compound, space group, case, method, remark, result
TaRu/diamond(111) Schottky contact, -, -, ML-r2SCAN, -, γ_int 3.0 J/m2
NaLiO2, C2/m, -, ML-r2SCAN, -, static k value 7
Ta5C4, I4/m, (101) slab, ML-r2SCAN, -, surface formation energy 2.9 J/m2
Ni3F4, Cmmm, -, ML-PBEsol+U, without LO-TO splitting, highest optical phonon frequency at Γ 455 1/cm
Mo, Im-3m, dilute Rh solute, ML-r2SCAN, -, enthalpy of dissolution of the solute from its elemental form 0.6 eV
MoW4Mg5Sr10O30, P-1, -, ML-r2SCAN, -, hole effective mass m_h* 4 m_0
CuSe2O7, C2/c, (110) slab, ML-r²SCAN+U+rVV10, -, IP 9.0 eV
"SiAlYOxNy glass (Si:Al:Y = 55:29:16, O:N = 80:20)", -, -, ML-r2SCAN, a learned potential made the glass, form. energy -2.7 eV per atom